## 1L MoSe₂ contacted by Pb(111)
ML-r2SCAN+rVV10 results
unrelaxed work of separation W_sep: 0.43 J/m2

## tetragonal BaTi₄Ir₇N₇ (P4/nmm, no. 129)
ML-r2SCAN results
ħω_p (r²SCAN): 4.07 eV